# Values estimated by a neural network (not calculations)

Na₅O₅₅P₉U₅V₆ in #5, (201) slab; an ML model of the study of adsorption in HSE06+D4 (starting from r2SCAN's structures); HSE06+D4 adsorption energy of hydrogen -1.7 eV
HK₂NO₆S₂ in #15, (010) slab; ML-RPBE; OH adsorption energy (RPBE) 1.9 eV
Th5Ru19P12 in P-62m, (10-10) surface; ML-RPBE; H adsorption energy (RPBE) -0.8 eV
BZr₂ in #87, (100) slab; an ML model of the study of adsorption in HSE06 (starting from r2SCAN's structures); adsorption energy E_ads of O at the HSE06 level -3.3 eV
Hf₂O₃Sr₂ in #12, (31-1) slab; ML-RPBE; H adsorption energy (RPBE) -0.8 eV
Ho5Ir2 in C2/c, (20-1) surface; ML-r2SCAN; r2SCAN Ead(NH₃) -1.0 eV
LiSnZr in #62, (001) slab; an ML model of the study of adsorption in HSE06 (starting from r2SCAN's structures); adsorption energy E_ads of H at the HSE06 level -0.9 eV
BaCuNiSr in #160, (10-11) slab; ML-r2SCAN; r2SCAN Ead(OH) -2.1 eV